A machine-learned model estimated all of the following values to approximate the stated functional; they are not calculations or measurements. Some random noise has been added.

Density functional theory with ML-estimated HSE06 puts the neutral-interstitial binding energy for the defect in germanium made by adding one C atom in an interstitial position to a cluster of three P substituted next to a vacancy at 2.6 eV.
ML-estimated HSE06 predicts the binding energy (separated minus paired, all defects neutral) for one Ga atom in place of a host Si atom and one N atom in place of a host Si atom on neighbouring sites in Si to be 1.56 eV.
Method: ML-estimated HSE06; property: pair binding energy (neutral charge states, negative if unbound); structure: the Na_i defect and a substitutional Sr atom side by side in silicon; value: 1.97 eV.
The sequential binding energy (energy with which the preformed neutral cluster holds one further neutral interstitial) obtained with ML-estimated HSE06 for germanium containing Ru at an interstitial site attached to the vacancy-centred Be3V cluster is about 2.2 eV.
The neutral-pair binding energy that ML-estimated HSE06 assigns to the Sc_Si substitutional defect and O occupying one Si site side by side in SiGe, ordered as zinc blende (the real alloy is random) is 1.73 eV.
System: F substituting for Si directly beside an interstitial Hf atom in SiGe, ordered as zinc blende (the real alloy is random); functional: ML-estimated HSE06; defect-pair binding energy (all species neutral, positive for attraction): about 2.7 eV.
The neutral-pair binding energy (positive when the pair is more stable than its separate neutral parts) that ML-estimated HSE06 assigns to the Pt_i defect in the first coordination shell of the N_i defect in Si is 2.4 eV.
In the ML-estimated HSE06 description of a cluster of one Be and two Te substituted next to a vacancy in germanium, the vacancy-dopant cluster binding energy (amount by which the neutral cluster lies below all its isolated neutral parts) is 5.6 eV.
For the first-neighbour pair formed by an extra Ni atom between lattice sites and a substitutional F atom in germanium (remark: all defects neutral), ML-estimated HSE06 gives the defect-pair binding energy as 2.2 eV.
We consider the nearest-neighbour pair of a single Sr atom replacing Ge and the Hf interstitial in SiGe, ordered as zinc blende (the real alloy is random) (remark: all defects neutral), for which the ML-estimated HSE06 pairwise binding energy is about 2.8 eV.
Result for a defect pair in Si with a single Fe atom replacing Si next to the Mn_Si substitutional defect, ML-estimated HSE06 level, pair binding energy (energy of the isolated neutral defects minus that of the neutral pair): 1.7 eV.
ML-estimated HSE06 | the nearest-neighbour configuration of Ag substituting for Ge and Cd on a host lattice site in Ge (Fd-3m) (remark: all defects neutral) | pair binding energy | 0.8 eV
